Machine-learning estimates for known or invented materials (not calculations):

Q: What does ML-r2SCAN give for La2Sb3O9H3 in Pnma?
A: The optical dielectric constant calculated with r2SCAN is 4.25.

Q: What does ML-HSE06 give for BaErFe₄O₇ in C2?
A: The ε_∞ is 4.59.

Q: What does ML-HSE06 give for Cs₂₁Mn₁₄NiO₃₀ in P1̄?
A: The ε_∞ is 3.37.

Task: estimate the ML-r2SCAN result for Ba₂GeS₄ in I4/mmm.
Answer: ε_∞ 5.67

Task: estimate the ML-r2SCAN result for Ba₂VO(PO₄)₂F in P2₁.
Answer: ε_∞ 3.02

Task: estimate the ML-HSE06 result for CsNd₂NbO₆ in C2/m.
Answer: ε_∞ 3.59

Task: estimate the ML-HSE06 result for Ho₃PON₄ in I4/mcm.
Answer: ε_∞ 5.88

Q: What does ML-HSE06 give for Ba₈Tb₃DyAs₄O₂₄ in P2₁/c?
A: The ε_∞ is 3.78.

Task: estimate the ML-r2SCAN result for Li₄TeO₅ in P1̄.
Answer: optical dielectric constant calculated with r2SCAN 3.20

Q: What does ML-HSE06 give for Rb₂NaYF₆ in I4₁/amd?
A: The ε_∞ is 1.98.

Q: What does ML-r2SCAN and r2SCAN+rVV10 give for BaCaZnO₃ in P1?
A: The ε_∞ is 3.80.

Q: What does ML-HSE06 give for Cs₃Mo₂S₇Br in P6₃/mmc?
A: The ε_∞ is 4.12.